Machine-learning estimates for possibly hypothetical materials (not simulated directly):

At the ML-r²SCAN level, the Be_Y–Y_Be double antisite in BeY2Te4 (space group Pnma, #62) (charge: 0) shows a total energy change on exchanging the positions of two nearby atoms of 2.1 eV.
At the ML-r2SCAN+rVV10 level, the Sn_Ti–Ti_Sn double antisite in SnTiO3 (space group R-3, #148) (charge: 0) shows a total energy change on exchanging the positions of two nearby atoms of 3.6 eV.
According to ML-r2SCAN+rVV10, the Cd_In–In_Cd double antisite in In4CdP4S (space group R3m, #160) (charge: 0) has a total energy change on exchanging the positions of two nearby atoms of 0.2 eV.
At the ML-r²SCAN level, the Cd_Cu–Cu_Cd double antisite in CdCu2O4 (space group I41/a, #88) (charge: 0) shows a total energy change on exchanging the positions of two nearby atoms of 3.2 eV.
At the ML-r²SCAN level, Cu and Ni on each other's sites in Cu4NiS4 (space group I-42m) (charge: 0) shows a total energy change on exchanging the positions of two nearby atoms of 0.2 eV.
At the ML-r²SCAN level, the Ga_Mg–Mg_Ga double antisite in Mg23Ga6P (space group Fm-3m, #225) (charge: 0) shows a total energy change on exchanging the positions of two nearby atoms of 0.2 eV.
At the ML-r²SCAN level, Mo and V on each other's sites in V5Mo4Mn (space group P4/mmm) (charge: 0) shows a total energy change on exchanging the positions of two nearby atoms of 0.1 eV.
According to ML-r²SCAN, the S_Hf–Hf_S double antisite in Mo4Hf3S14 (space group P312, #149) (charge: 0) has a total energy change on exchanging the positions of two nearby atoms of 6.5 eV.
According to ML-r2SCAN+rVV10, the Te_Zn–Zn_Te double antisite in Zn4TeS3 (space group P-43m, #215) (charge: 0) has a total energy change on exchanging the positions of two nearby atoms of 5.5 eV.
At the ML-r²SCAN level, the W_Fe–Fe_W double antisite in Fe2W (space group P63/mmc, #194) (charge: 0) shows a total energy change on exchanging the positions of two nearby atoms of 0.9 eV.
At the ML-r²SCAN level, the C_Ca–Ca_C double antisite in Ca2MgC3O9 (space group P212121, #19) (charge: 0) shows a total energy change on exchanging the positions of two nearby atoms of 5.3 eV.
At the ML-r²SCAN level, the Sn_Ag–Ag_Sn double antisite in RuSn3Ag3Ga12Al (space group Cmmm, #65) (charge: 0) shows a total energy change on exchanging the positions of two nearby atoms of 0.4 eV.
According to ML-r2SCAN+rVV10, the Al_Pd–Pd_Al double antisite in PdAl7Te8 (space group Fm-3m, #225) (charge: 0) has a total energy change on exchanging the positions of two nearby atoms of 1.0 eV.
At the ML-r²SCAN level, the Si_Rb–Rb_Si double antisite in Rb4SiO4 (space group I-4, #82) (charge: 0) shows a total energy change on exchanging the positions of two nearby atoms of 5.4 eV.
According to ML-r²SCAN, the Ba_Sr–Sr_Ba double antisite in PdBaSrO3 (space group C2/m, #12) (charge: 0) has a total energy change on exchanging the positions of two nearby atoms of 0.2 eV.
At the ML-r²SCAN level, the Si_Y–Y_Si double antisite in Mn3Y2Si (space group R-3m, #166) (charge: 0) shows a total energy change on exchanging the positions of two nearby atoms of 2.7 eV.
At the ML-r²SCAN level, the Li_Mg–Mg_Li double antisite in MgLi8 (space group R-3, #148) (charge: 0) shows a total energy change on exchanging the positions of two nearby atoms of 0.1 eV.
According to ML-r2SCAN+rVV10, the Ga_Se–Se_Ga double antisite in Ga2Te2Se (space group Imm2, #44) (charge: 0) has a total energy change on exchanging the positions of two nearby atoms of 2.9 eV.
According to ML-r²SCAN, the Ga_Ni–Ni_Ga double antisite in GaNiZr (space group P-62m, #189) (charge: 0) has a total energy change on exchanging the positions of two nearby atoms of 1.2 eV.
At the ML-r²SCAN level, Mn and Zn on each other's sites in Mn9Zn3Co4Pd6O39 (space group P21) (charge: 0) shows a total energy change on exchanging the positions of two nearby atoms of 0.6 eV.
According to ML-r²SCAN, Sn and La on each other's sites in CaLaY2Mg3Sn (space group P4/mmm) (charge: 0) has a total energy change on exchanging the positions of two nearby atoms of 1.4 eV.
At the ML-r²SCAN level, the Cu_Pt–Pt_Cu double antisite in CuPtAl2 (space group Fm-3m, #225) (charge: 0) shows a total energy change on exchanging the positions of two nearby atoms of 0.3 eV.
At the ML-r²SCAN level, Sn and Y on each other's sites in Y4SnRu5 (space group P4/mmm) (charge: 0) shows a total energy change on exchanging the positions of two nearby atoms of 1.3 eV.
At the ML-r²SCAN level, the Ga_Fe–Fe_Ga double antisite in GaFe3 (space group P63/mmc, #194) (charge: 0) shows a total energy change on exchanging the positions of two nearby atoms of 0.8 eV.